# Values estimated by a neural network for materials that may not exist (not simulated directly)

Q: What does ML-DD-r2SCANH with spin-orbit coupling give for potassium bismuth niobium oxide (K<sub>2</sub>BiNbO<sub>6</sub>) (space group R-3)?
A: The estimated band-gap energy is 3.42 eV.

Q: What does ML-HSE06 give for CoBi<sub>4</sub>Cu<sub>3</sub>W<sub>8</sub>Te<sub>32</sub> (space group P-1)?
A: The estimated band-gap energy is 0.31 eV.

Task: estimate the ML-HSE06 result for Rb<sub>7</sub>Cd<sub>28</sub>FeSbN<sub>21</sub> (space group P-3m1).
Answer: estimated band-gap energy 0.00 eV

Task: estimate the ML-HSE06 result for GaVSi<sub>7</sub>O<sub>18</sub> (space group P1).
Answer: estimated band-gap energy 4.84 eV